Rough figures, taken from calculations and perturbed at random

- zinc-blende InP (space group F-43m), substitutional Mg on the In sublattice next to Zn in place of one In atom: approximate HSE06 E_B (neutral) 0.32 eV
- wurtzite GaN, Mg on the Ga sublattice immediately neighbouring one F atom in an interstitial position: approximate HSE06 (remark: Mg_Ga–F_i can rearrange into a lower defect; F_i can rearrange into a lower defect) energy gain upon Mg_Ga(-1) + F_i(0) → Mg_Ga–F_i(-1) 0.96 eV
- alpha-quartz SiO2 (space group P3221), substitutional Al on the Si sublattice next to a Na_i interstitial: approximate HSE06 binding energy (positive if they attract) (Al_Si(0) + Na_i(+1) → Al_Si–Na_i(+1)) 0.22 eV
- α-Al2O3, interstitial Cu paired with a single N atom replacing O at nearest-neighbour distance: approximate HSE06 binding energy (positive if they attract) (N_O(0) + Cu_i(+1) → N_O–Cu_i(+1)) 2.01 eV
- monoclinic HfO2, C_O substitution paired with Sr on the Hf site: approximate HSE06 (remark: C_O–Sr_Hf(+4) may not be converged; the host may rearrange around C_O(+6); C_O(+6) may not be converged) complex binding energy, C_O(+6) + Sr_Hf(-2) → C_O–Sr_Hf(+4) 3.06 eV
- InGaZnO4 (space group P2/m), Hf_In-V_Ga complex, an ordered alloy: approximate HSE06 (remark: Hf_In–v_Ga(+3) can rearrange into a lower defect; the host may rearrange around Hf_In–v_Ga(+3); Hf_In–v_Ga can rearrange into a lower defect; the host may rearrange around v_Ga(0); v_Ga can rearrange into a lower defect) pair binding energy at total charge +3 1.35 eV
- beta-Si3N4, Al substituting for Si paired with O at an interstitial site at nearest-neighbour distance: approximate HSE06 binding energy in the neutral charge state -0.25 eV
- bixbyite Sc2O3, nearest-neighbor pair of an extra, interstitial H atom and a V_Sc vacancy: approximate HSE06 (remark: the host may rearrange around v_Sc–H_i(+2); the host may rearrange around v_Sc(+1)) fixed-charge binding energy (q = +2) 0.93 eV
- germanium, S-on-Ge substitution in the first coordination shell of B at a site normally held by Ge: approximate HSE06 binding energy evaluated at the valence band's top 0.36 eV
- zinc-blende GaAs, nearest-neighbor pair of silicon on the arsenic site and a boron atom occupying a gallium site: approximate HSE06 (remark: B_Ga–Si_As(-1) can rearrange into a lower defect) binding energy with pair and constituents neutral 0.72 eV
- wurtzite AlN (space group P63mc), Zr on Al's site next to interstitial N: approximate HSE06 binding energy of the complex formed via Zr_Al(+1) + N_i(-1) → Zr_Al–N_i(0) 1.78 eV
- hexagonal La2O3, interstitial O as a nearest neighbour of Ge on the La sublattice: approximate HSE06 binding energy (positive if they attract) (Ge_La(+1) + O_i(+1) → Ge_La–O_i(+2)) 0.39 eV
- hafnon, HfSiO4, single Ti atom replacing Hf and the Hf monovacancy on neighbouring sites: approximate HSE06 (remark: Ti_Hf–v_Hf(-4) may not be converged; v_Hf(-4) may not be converged) energy gain upon Ti_Hf(0) + v_Hf(-4) → Ti_Hf–v_Hf(-4) 0.52 eV
- 4H-SiC (space group P63mc), B_Si-F_i pair: approximate HSE06 (remark: B_Si–F_i can rearrange into a lower defect) equilibrium binding energy at mid-gap 0.39 eV
- rutile SnO2 (space group P42/mnm), In atom occupying a Sn site next to Zn in place of one Sn atom: approximate HSE06 equilibrium binding energy at the conduction band's bottom -0.53 eV
- cubic Y2O3, F_O-H_i complex: approximate HSE06 binding energy, neutral complex from neutral partners 3.59 eV
- monoclinic ZrO2, C on O's site next to C on O's site: approximate HSE06 (remark: a level of C_O–C_O may be missing) association energy for C_O(-2) + C_O(0) → C_O–C_O(-2) 1.94 eV
- 2H-WS2, N occupying one S site with a vacant W site as its nearest neighbour: approximate HSE06 charge-neutral pair binding energy -0.21 eV
- litharge-type SnO, nearest-neighbor pair of a K_Sn substitution and In at a Sn site: approximate HSE06 binding energy of the complex formed via In_Sn(-1) + K_Sn(-1) + 2 h⁺ → In_Sn–K_Sn(0) -0.07 eV
- silicon, Zn substituting for Si next to interstitial H: approximate HSE06 complex binding energy for total charge 0 1.09 eV
- β-Ga2O3, Al on Ga's site next to Zn on Ga's site: approximate HSE06 reaction energy gain for Al_Ga(0) + Zn_Ga(-1) → Al_Ga–Zn_Ga(-1) 0.35 eV
- bixbyite In2O3, 1NN complex of Al occupying one In site with the C-on-O substitution: approximate HSE06 (remark: Al_In–C_O(+6) may not be converged; C_O(+6) may not be converged) binding energy for E_F pinned at the host's own trapped hole's level 1.15 eV
- cuprite Cu2O, Cl on O's site next to N on O's site: approximate HSE06 (remark: Cl_O–N_O can rearrange into a lower defect) binding energy (Fermi level at the valence band's top) 0.6 eV
- orthorhombic Si2N2O, C at a N site next to substitutional P on the Si sublattice: approximate HSE06 binding energy evaluated at mid-gap 1.55 eV
- bulk 2H-WSe2, Cl at a Se site paired with a H interstitial: approximate HSE06 binding energy of the pair in charge state +1 0 eV
- cubic BN, S-on-N substitution paired with the Mg_B substitutional defect at nearest-neighbour distance: approximate HSE06 binding energy (positive if they attract) (Fermi level at the valence band's top) -0.02 eV